## CaBi2SiO6 (P2_1/m, #11), missing Ca atom, under the most favorable growth conditions for the defect
ML-r2SCAN with HSE06 band edges results
remark: further charges may be stable
defect formation energy at mid-gap: 0.91 eV

## barium tin sulfide BaSn3S4 (Cmcm, #63), H in an interstitial position, under the most favorable growth conditions for the defect
ML-r2SCAN+rVV10 with HSE06 band edges results
remark: further charges may be stable
defect formation energy at mid-gap: 1.43 eV

## Pt2SnS6 (C2/m), Sb on Sn's site, in the growth that favours it most
ML-r2SCAN+rVV10 with HSE06 band edges results
remark: further charges may be stable
defect formation energy at mid-gap: 0.06 eV

## C4H4I2 (P-1, #2), B at the C position
an ML model of the study of a defect (r2SCAN+rVV10, against HSE06's band edges) results
remark: further charges may be stable
mid-gap defect formation energy in the most favourable chemical-potential limit: 1.07 eV

## Ba6SrZr(BO3)6 (R-3, #148), Sc at the Sr position, under the most favorable growth conditions for the defect
ML-r2SCAN with HSE06 band edges results
remark: further charges may be stable
defect formation energy at mid-gap: -0.66 eV

## half-Heusler ZrRhSb, N at the Sb position, under the most favorable growth conditions for the defect
ML-r2SCAN with HSE06 band edges results
remark: further charges may be stable
defect formation energy at mid-gap: 5.86 eV

## ordered Mg0.5Cd0.5Te (I-42d, #122), Ge at the Te position
an ML model of the study of a defect (r2SCAN+rVV10, against HSE06's band edges) results
remark: further charges may be stable
mid-gap defect formation energy in the most favourable chemical-potential limit: 2.30 eV

## potassium zinc phosphide KZnP (P6_3/mmc, #194), missing K atom
an ML model of the study of a defect (r2SCAN, against HSE06's band edges) results
remark: further charges may be stable
mid-gap defect formation energy in the most favourable chemical-potential limit: 0.19 eV

## K3GePo3 (C2/c, #15), B in an interstitial position
an ML model of the study of a defect (r2SCAN+rVV10, against HSE06's band edges) results
remark: further charges may be stable
mid-gap defect formation energy in the most favourable chemical-potential limit: 2.82 eV

## Be2GeSiP4 (I-4, #82), Al at the Be position, under the most favorable growth conditions for the defect
ML-r2SCAN with HSE06 band edges results
remark: further charges may be stable
defect formation energy at mid-gap: 0.09 eV

## ordered Ge0.4Si0.6Se (P-1, #2), Ge-on-Se antisite defect, under the most favorable growth conditions for the defect
ML-r2SCAN+rVV10 with HSE06 band edges results
remark: further charges may be stable
defect formation energy at mid-gap: 1.62 eV

## magnesium tin oxide Mg2Sn3O8 (C2/m, #12), F at the O position, under the most favorable growth conditions for the defect
ML-r2SCAN with HSE06 band edges results
remark: further charges may be stable
defect formation energy at mid-gap: -0.43 eV